These calculated values have been blurred a little, so none is exact

approximate HSE06 gives Zn on Ga's site next to a vacancy of Ga in β-Ga2O3 in C2/m (remark: Zn_Ga–v_Ga(+2) can rearrange into a lower defect; the host may rearrange around Zn_Ga–v_Ga(+2); Zn_Ga–v_Ga(+1) can rearrange into a lower defect; the host may rearrange around Zn_Ga–v_Ga(+1); Zn_Ga–v_Ga can rearrange into a lower defect) an Ec − ε(+1/+2) of 3.82 eV.
approximate HSE06 gives fluorine replacing oxygen complexed with aluminum replacing hafnium in monoclinic HfO₂ in P2₁/c an Ec − ε(0/+1) of 5.15 eV.
approximate HSE06 gives a vacancy on the zinc sublattice complexed with nitrogen replacing oxygen in wurtzite ZnO (remark: N_O–v_Zn(+3) can rearrange into a lower defect; N_O–v_Zn can rearrange into a lower defect) an ε(+1/+3) − Ev of 1.1 eV.
approximate HSE06 predicts that titanium replacing silicon complexed with a silicon-on-nitrogen antisite in β-Si₃N₄ in P6₃/m has an ε(+1/+2) − Ev of 1.41 eV.
approximate HSE06 predicts that Al on Si's site next to interstitial O in 4H-SiC in P63mc has an ε(-1/0) − Ev of 1.74 eV.
approximate r²SCAN gives interstitial vanadium diffusion in zircon-type ZrSiO₄ (charge state +2, unpaired electrons: 3) a migration energy barrier along the [0 0 1] direction of 0.91 eV.
approximate HSE06 predicts that interstitial hydrogen complexed with a vacancy on the nitrogen sublattice in N2 O1 Si2 in Cmc2₁ (remark: v_N–H_i(0) can rearrange into a lower defect; v_N–H_i can rearrange into a lower defect; v_N(0) can rearrange into a lower defect; v_N can rearrange into a lower defect) has an E_bind (neutral defects, isolated defects minus complex) of 3.77 eV.
approximate HSE06 gives Ge on Al's site next to Mg on Al's site in α-Al2O3 in R-3c an E_bind (Ge_Al[+1] + Mg_Al[-1] -> (Ge_Al–Mg_Al)[0], isolated defects minus complex) of 0.41 eV.
approximate HSE06 predicts that a vacancy on the tungsten sublattice complexed with oxygen replacing selenium in 2H-WSe₂ in P6₃/mmc has an E_bind (neutral defects, isolated defects minus complex) of 0.31 eV.
approximate HSE06 predicts that Al on B's site next to B on N's site in h-BN in P63/mmc has an ε(-1/0) − Ev of 3.01 eV.
approximate HSE06 gives Al on Zr's site next to a vacancy of O in monoclinic ZrO2 in P21/c an ε(+1/+2) − Ev of 0.72 eV.
approximate HSE06 predicts that interstitial hydrogen complexed with beryllium replacing aluminum in wurtzite AlN in P6₃mc has an ε(-2/0) − Ev of 4.68 eV.
approximate HSE06 gives zinc replacing tin complexed with nitrogen replacing oxygen in cassiterite (SnO₂) (remark: N_O–Zn_Sn(+5) may not be converged) an ε(+3/+5) − Ev of 0.4 eV.
approximate HSE06 predicts that interstitial hydrogen complexed with a vacancy on the molybdenum sublattice in molybdenite (MoS₂) in P6₃/mmc (remark: v_Mo–H_i(-3) may not be converged; v_Mo(-3) may not be converged) has an E_bind (EF at the CBM, isolated defects minus complex) of 2.01 eV.
approximate HSE06 predicts that a vacancy on the zirconium sublattice complexed with tungsten replacing hafnium in ordered Hf₀.₅Zr₀.₅O₂ in Pc (alloy in an ordered configuration) (remark: v_Zr(0) can rearrange into a lower defect; the host may rearrange around v_Zr(0); v_Zr can rearrange into a lower defect; a level of W_Hf–v_Zr may be missing) has an E_bind (neutral defects, isolated defects minus complex) of 4.14 eV.
approximate HSE06 predicts that a vacancy on the phosphorus sublattice in ZB InP has an ε(+1/+3) − Ev of 0.04 eV.
approximate HSE06 predicts that a substitutional platinum atom complexed with a substitutional bismuth atom in diamond cubic Si (remark: Bi_Si–Pt_Si(-1) has rearranged away from the named sites) has an ε(-1/0) − Ev of 0.94 eV.
approximate HSE06 gives a vacancy on the oxygen sublattice complexed with aluminum replacing silicon in Hf1 O4 Si1 in I4₁/amd an E_bind (EF at midgap, isolated defects minus complex) of 0.17 eV.
approximate HSE06 predicts that tin replacing gallium complexed with oxygen replacing nitrogen in hexagonal GaN has an E_bind (O_N[+1] + Sn_Ga[+1] -> (O_N–Sn_Ga)[+2], isolated defects minus complex) of -0.71 eV.
approximate HSE06 predicts that zirconium replacing yttrium in cubic Y₂O₃ has an ε(-1/0) − Ev of 5.14 eV.
approximate r²SCAN gives Coᵢ migration in zinc-blende GaP (charge state +1, unpaired electrons: 2) a migration barrier in all three dimensions of 0.66 eV.
approximate HSE06 predicts that a substitutional phosphorus atom complexed with a substitutional bismuth atom in alpha-Ge has an E_bind (Bi_Ge[+1] + P_Ge[+1] -> (Bi_Ge–P_Ge)[+2], isolated defects minus complex) of -0.25 eV.
approximate HSE06 gives a vacancy on the tellurium sublattice complexed with gallium replacing cadmium in zinc-blende CdTe in F4̄3m an ε(+1/+3) − Ev of 0.66 eV.